Formula, Functional, Remark, E_form [eV/atom]
amorphous Ge13Sb5Se82, ML-r2SCAN+D3, a learned potential made the glass, -0.05
a-Ga10Ge17As15S58 (at.%), ML-r2SCAN+D3, a learned potential made the glass, -0.30
a-Ge39As5Te34Se22 (at.%), ML-r2SCAN+D3, a learned potential made the glass, -0.01
a-(SiO2)0.964(Ta2O5)0.036, ML-DFT-r2SCAN, a learned potential made the glass, -2.92
amorphous Si46Sc44Ti10 oxynitride with 8% N, ML-DFT-r2SCAN, a learned potential made the glass, -3.09
a-(Al2O3)0.439(SrO)0.403(SiO2)0.158, ML-DFT-r2SCAN, a learned potential made the glass, -3.18
amorphous As26Si9Ge13Te46Se6, ML-r2SCAN+D3, a learned potential made the glass, 0.05
amorphous As51Sb21Se28, ML-r2SCAN+D3, a learned potential made the glass, 0.02
amorphous Ge35Al6Sb10Se33Te16, ML-r2SCAN+D3, a learned potential made the glass, -0.13
a-Si10Sb22Se68 (at.%), ML-r2SCAN+D3, a learned potential made the glass, -0.21
a-(Al2O3)0.554(Y2O3)0.232(SiO2)0.214, ML-DFT-r2SCAN, a learned potential made the glass, -3.29
a-Al29Ge11Te17S43 (at.%), ML-r2SCAN+D3, a learned potential made the glass, -0.74